Estimates for ideal, clean interfaces

## La2O2Se(0001) covered by Pt(110)
estimated r2SCAN+rVV10 results
remark: this method failed a lab check: work of separation
interface separation energy: 1.72 J/m^2

## Pm-3m VIr3(110) on R-3m Sb2Te3(0001)
estimated r2SCAN+rVV10 results
remark: this method failed a lab check: work of separation
interface separation energy: 2.13 J/m^2

## CoSi2(111) covered by MgAg(110)
estimated r2SCAN+rVV10 results
interface separation energy: 2.23 J/m^2

## NbP(103) covered by PdCu3(100)
estimated r2SCAN+rVV10 results
interface separation energy: 3.04 J/m^2

## Sb2Te2Se(0001) covered by Zr2Si(211)
estimated r2SCAN+rVV10 results
remark: this method failed a lab check: work of separation
interface separation energy: 1.46 J/m^2

## Mg2Sn(111) covered by Cr(111)
estimated r2SCAN+rVV10 results
remark: this method failed a lab check: work of separation
interface separation energy: 1.89 J/m^2

## film of Al(111) on Li2O(110)
estimated r2SCAN+rVV10 results
remark: this method failed a lab check: a work of adhesion's change between two substrates
work of interfacial separation per unit area: 1.38 J/m^2

## Ag(111) on KBr(001) (rock salt structure)
estimated r2SCAN+rVV10 results
remark: this method failed a lab check: a work of adhesion's change between two substrates
work of interfacial separation per unit area: 0.38 J/m^2

## SrMg2Sb2(10-11) covered by IrGe(011)
estimated r2SCAN+rVV10 results
remark: this method failed a lab check: work of separation
interface separation energy: 1.37 J/m^2

## ScRh3(111) covered by W5Si3(101)
estimated r2SCAN+rVV10 results
interface separation energy: 4.84 J/m^2

## InP(100) covered by BeTe(110)
estimated r2SCAN+rVV10 results
interface separation energy: 1.03 J/m^2

## film of Mo(110) on LiTaO3(11−20)
estimated r2SCAN+rVV10 results
remark: this method failed a lab check: a work of adhesion's change between two substrates
work of interfacial separation per unit area: 2.1 J/m^2

## ScSi(001) covered by LiGa(110)
estimated r2SCAN+rVV10 results
interface separation energy: 1.57 J/m^2

## I4/mmm In(110) on Cmcm Hf3AlN(001)
estimated r2SCAN+rVV10 results
interface separation energy: 2.19 J/m^2

## NiSi2(110) covered by Ni2Ge(100)
estimated r2SCAN+rVV10 results
interface separation energy: 2.43 J/m^2

## Bi2GeO5(100) covered by Zr3GeO8(001)
estimated r2SCAN+rVV10 results
interface separation energy: 1.5 J/m^2

## Fd-3m YPt2(111) on R-3m Sr3V2O8(0001)
estimated r2SCAN+rVV10 results
remark: this method failed a lab check: work of separation
interface separation energy: 2.23 J/m^2

## Re(10-10) covered by FeAl6(100)
estimated r2SCAN+rVV10 results
interface separation energy: 3.87 J/m^2

## Pm-3m NbRh3(111) on Im-3m Nb(110)
estimated r2SCAN+rVV10 results
interface separation energy: 4.96 J/m^2

## film of Re(0001) on β-gallia-type Al2O3(100)
estimated r2SCAN+rVV10 results
remark: this method failed a lab check: a work of adhesion's change between two substrates
work of interfacial separation per unit area: 0.84 J/m^2

## rhombohedral Al2O3(0001) covered by MgGeAs2(110)
estimated r2SCAN+rVV10 results
interface separation energy: 1.02 J/m^2

## WS2(0001) covered by TmTl(111)
estimated r2SCAN+rVV10 results
remark: this method failed a lab check: work of separation
interface separation energy: 1.31 J/m^2

## SnTe(100) covered by ErNiSb(110)
estimated r2SCAN+rVV10 results
interface separation energy: 1.28 J/m^2

## Na2Se(111) covered by Y5Si3(0001)
estimated r2SCAN+rVV10 results
remark: this method failed a lab check: work of separation
interface separation energy: 1.02 J/m^2